Surrogate-model predictions for real and hypothetical materials:

| Formula | Space group | System | Method | Remark | Result |
|---|---|---|---|---|---|
| Th$_2$Mo$_2$C$_3$ | C2/m, No. 12 | - | ML-r²SCAN | without LO-TO splitting | highest phonon wavenumber at q = 0 (without LO–TO splitting) 694 cm-1 |
| body-centered tetragonal In(001)/trigonal La$_2$O$_3$(01-11), lattice match 3 | - | - | ML-r²SCAN+rVV10 with HSE06 band edges | this method failed a lab check | n-type SBH 2.00 eV |
| zircon-type CaCrO$_4$(101)/rhombohedral B(01-12) interface | - | - | ML-r²SCAN+rVV10 | this method failed a lab check | interface separation energy 2.15 J/m^2 |
| iridium diarsenide (IrAs$_2$) | Pnnm, No. 58 | - | ML-HSE | - | predicted electronic band gap 0.22 eV |
| La2GeB2O8 | Pbcn | (100) surface | ML-r²SCAN+rVV10 | - | VBM depth below vacuum 6.61 eV |
| Ho$_3$Ti$_{35}$Al$_4$Co$_9$Ni$_{21}$ | C2/m, No. 12 | - | ML-r²SCAN | - | electron-phonon resistivity at 300 K 126 μΩ cm |
| BaYAu | P4/nmm, No. 129 | - | ML-r²SCAN | - | plasma frequency ω$_p$ 2.92 eV |
| RbLiMoO4 | Cc | Ni on Li's site | ML-r²SCAN with HSE06 band edges | further charges may be stable | (0/+) level relative to the valence band maximum 4.00 eV |
| Sr$_2$MnReO$_6$ | P2$_1$/c, No. 14 | - | ML-r²SCAN+U | - | plasma frequency ω$_p$ 0.65 eV |
| CaNiPdAl$_5$ | Imm2, No. 44 | - | ML-GGA-PBEsol | - | rigidity modulus 51 GPa |
| HgSnN$_2$ | I-42d, No. 122 | Sn-on-N antisite (Sn$_{N}$) | ML-HSE | further charges may be stable | (0/+) level relative to the valence band maximum 0.35 eV |
| Ca$_8$CoIn$_2$ | C2/m, No. 12 | - | ML-r²SCAN | - | rigidity modulus 15.0 GPa |
| CuAu$_2$Mg$_4$ | R-3m, No. 166 | - | ML-r²SCAN | - | rigidity modulus 31.8 GPa |
| W$_4$Mo$_5$Y | P4/mmm, No. 123 | - | ML-r²SCAN | - | formation energy per atom 0.08 eV/atom |
| carbon (C) | R-3m, No. 166 | dilute solid solution of zirconium | ML-r²SCAN+rVV10 | - | enthalpy of solution from the pure element 4.76 eV |
| PtTi$_5$O$_{12}$ | I-4, No. 82 | - | ML-r²SCANh | - | electronic dielectric constant 6.29 |
| a-Si-N-Nb (21 at.% N and 16 at.% Nb, balance Si, 2.590 g/cc) | - | - | ML-r²SCAN+rVV10 | a learned potential made the glass | Young's modulus of elasticity 156 GPa |
| FeB$_4$/N-terminated diamond(110) stack | - | - | ML-r²SCAN with HSE06 band edges | this method failed a lab check | n-type SBH 2.40 eV |
| Li$_4$Sn$_3$Se$_8$ | R-3m, No. 166 | F interstitial defect (F$_{i}$) | an ML model of the study of a defect (r²SCAN+rVV10, against HSE06's band edges) | further charges may be stable | energy of formation of the defect with the Fermi energy at the gap centre, in the growth limit that favours it 1.34 eV |
| Sr$_{0.5}$Ca$_{0.5}$Hf$_{0.25}$Sn$_{0.75}$O$_3$/LaScO$_3$ heterostructure (substrate: Ba$_{0.5}$Pb$_{0.5}$HfO$_3$(001)) | - | - | an ML model of a dielectric-dependent hybrid + spin-orbit coupling | this method failed a lab check | valence band offset (Sr$_{0.5}$Ca$_{0.5}$Hf$_{0.25}$Sn$_{0.75}$O$_3$ relative to LaScO$_3$) -0.62 eV |
| In$_2$AsP | R3m, No. 160 | Cr at the As position (Cr$_{As}$) | ML-HSE | further charges may be stable | (−/0) level relative to the valence band maximum 0.54 eV |
| Pd host with Cr solute at T = 600 K | - | - | ML-r²SCAN | - | Gibbs free energy of grain boundary segregation -0.06 eV |
| In$_x$Ga$_{1-x}$As (x = 0.4375)/In$_{0.1875}$Al$_{0.8125}$As$_{0.125}$Sb$_{0.875}$ heterostructure (substrate: AlAs$_{0.1875}$Sb$_{0.8125}$(110)) | - | - | ML-HSE06 + spin-orbit coupling | this method failed a lab check | valence band offset (In$_{0.4375}$Ga$_{0.5625}$As relative to In$_{0.1875}$Al$_{0.8125}$As$_{0.125}$Sb$_{0.875}$) -0.18 eV |
| Mn$_3$Ni electrode on a-ZrO$_2$ | - | - | ML-r²SCAN | a learned potential made the glass | unrelaxed W$_{sep}$ 2.56 J/m^2 |